According to ML-DFT (r2SCAN), KNF$_{6}$ (space group R-3m) (remark: without LO-TO splitting) has a highest zone-center phonon of 928 cm⁻¹.
According to ML-DFT (r2SCAN), zircon-type lanthanum orthophosphate has an electron effective mass of 12 electron masses.
According to ML-DFT (r2SCAN), Al3V3Te3As5 (space group P1) has a hole mass of 1.8 m_e.
According to ML-DFT (r2SCAN), Zr$_{11}$WC$_{12}$ (space group C2/m) has a predicted band gap of 0.0 eV.